## Sc3Al10Si9Ge2Au5 (P-62m)
ML-r²SCAN results
colour CIELAB (L*): 80.7